Task: estimate the ML-r2SCAN result for Rb2Ca4Ti6CdF36 in C2/c, #15.
Answer: electron band mass 33 m0

Task: estimate the ML-r2SCAN+rVV10 result for (C4H6O2N2)(C4H4O4) in P-1, #2.
Answer: electron band mass 4.1 m0

Task: estimate the ML-r2SCAN result for CuCeF6 in P-1, #2.
Answer: electron band mass 20.4 m0

Task: estimate the ML-r2SCAN result for rubidium hexafluorohafnate(IV) in Fm-3m, #225.
Answer: electron band mass 0.54 m0